# Learned estimates of DFT results for real and hypothetical materials

Calculations on orthorhombic Li2CoO2 (space group Immm) with ML-r²SCAN+U yield an ε_0 − ε_∞ of 4.3.
With ML-r2SCAN, we obtain for orthorhombic HgCdS2 (space group Pmc21) an ε_0 − ε_∞ of 7.
Calculations on rhombohedral calcium metaborate (space group R3c) with ML-r2SCAN yield an ε_0 − ε_∞ of 4.6.
Calculations on Y2O2Te (space group I-4m2) with ML-r2SCAN yield an ε_0 − ε_∞ of 14.
Calculations on monoclinic Ge2NiWO6 (space group P21/c) with ML-r²SCAN+U and HSE06 yield an ε_0 − ε_∞ of 15.
With ML-r2SCAN, we obtain for trigonal calcium metatantalate (space group P-31m) an ε_0 − ε_∞ of 14.
With ML-r²SCAN+U and HSE06, we obtain for tetragonal Sr2FeO3Br (space group P4/nmm) an ε_0 − ε_∞ of 10.
Calculations on monoclinic LaGaSe2 (space group Cm) with ML-r²SCAN and r²SCAN+rVV10 yield an ε_0 − ε_∞ of 10.